ML estimates for possibly hypothetical materials (not first-principles results):

Formula  Space group  Case  Theory  Result
CoAl5Te3O18  Cmm2, orthorhombic  temperature: 300  ML-r2SCAN  isotopically pure average lattice thermal conductivity at 300 K (r2SCAN, BTE) 31.0 W m⁻¹ K⁻¹
ordered AlAs0.875Sb0.125  P63mc, hexagonal  -  ML-r2SCAN+rVV10  isotopically pure average lattice thermal conductivity at 300 K (r2SCAN, BTE) 49 W m⁻¹ K⁻¹
fischesserite Ag3AuSe2  -  at 300 K  ML-r2SCAN+rVV10  lattice thermal conductivity without isotope scattering 0.46 W m⁻¹ K⁻¹
Ag2LuGaO4  R-3, rhombohedral  -  ML-r2SCAN  isotopically pure average lattice thermal conductivity at 300 K (r2SCAN, BTE) 6.9 W m⁻¹ K⁻¹
PdS  P42/m, tetragonal  -  ML-r2SCAN  isotopically pure average lattice thermal conductivity at 300 K (r2SCAN, BTE) 21.7 W m⁻¹ K⁻¹
C13H19NO2  P-1, triclinic  at 300 K  ML-r2SCAN  lattice thermal conductivity without isotope scattering 1.58 W m⁻¹ K⁻¹
BaIn2As2  P2/m, monoclinic  -  ML-r2SCAN  isotopically pure average lattice thermal conductivity at 300 K (r2SCAN, BTE) 2.72 W m⁻¹ K⁻¹
P5N5Br10  P-1, triclinic  temperature: 300  ML-r2SCAN+rVV10  isotopically pure average lattice thermal conductivity at 300 K (r2SCAN, BTE) 0.95 W m⁻¹ K⁻¹
Sm4Be2B2Se2O9  Pmm2  at 300 K  ML-r2SCAN  lattice thermal conductivity without isotope scattering 3.06 W m⁻¹ K⁻¹
SrTl2F8  I422, tetragonal  at 300 K  ML-r2SCAN  lattice thermal conductivity without isotope scattering 1.51 W m⁻¹ K⁻¹
Be5ZnGa4O11  R-3, rhombohedral  at 300 K  ML-r2SCAN  lattice thermal conductivity without isotope scattering 7.9 W m⁻¹ K⁻¹
Sr2SnSe3F2  Pnma, orthorhombic  at 300 K  ML-r2SCAN+rVV10  lattice thermal conductivity without isotope scattering 1.65 W m⁻¹ K⁻¹
KVS3  Pnma  temperature: 300  ML-r2SCAN+rVV10  isotopically pure average lattice thermal conductivity at 300 K (r2SCAN, BTE) 0.86 W m⁻¹ K⁻¹
Sr3Mg3Cd10SnP22  P-6m2, hexagonal  at 300 K  ML-r2SCAN  lattice thermal conductivity without isotope scattering 1.71 W m⁻¹ K⁻¹
SrAg2TeO6  P21/c  at 300 K  ML-r2SCAN  lattice thermal conductivity without isotope scattering 3.6 W m⁻¹ K⁻¹
Nd2HfS5  Pnma  at 300 K  ML-r2SCAN  lattice thermal conductivity without isotope scattering 2.89 W m⁻¹ K⁻¹
Ba3Lu2MoO9  P63/mmc, hexagonal  at 300 K  ML-r2SCAN+U  lattice thermal conductivity without isotope scattering 2.14 W m⁻¹ K⁻¹
Ge2IrO6  Pbcn, orthorhombic  -  ML-r2SCAN  isotopically pure average lattice thermal conductivity at 300 K (r2SCAN, BTE) 21.1 W m⁻¹ K⁻¹
LiAlSiAs2  R3m, rhombohedral  at 300 K  ML-r2SCAN+rVV10  lattice thermal conductivity without isotope scattering 12.6 W m⁻¹ K⁻¹
Cs4NiPdSbP3  Amm2, orthorhombic  temperature: 300  ML-r2SCAN  isotopically pure average lattice thermal conductivity at 300 K (r2SCAN, BTE) 0.37 W m⁻¹ K⁻¹
PbZnF6  R-3, rhombohedral  at 300 K  ML-r2SCAN+U  lattice thermal conductivity without isotope scattering 4.1 W m⁻¹ K⁻¹
HfTa3O6  R-3, rhombohedral  at 300 K  ML-r2SCAN  lattice thermal conductivity without isotope scattering 12.1 W m⁻¹ K⁻¹
ordered W0.5Mo0.5OS  Pmc21, orthorhombic  temperature: 300  ML-r2SCAN+rVV10  isotopically pure average lattice thermal conductivity at 300 K (r2SCAN, BTE) 77 W m⁻¹ K⁻¹
AgMg2GaSe4  I-42m, tetragonal  at 300 K  ML-r2SCAN  lattice thermal conductivity without isotope scattering 2.56 W m⁻¹ K⁻¹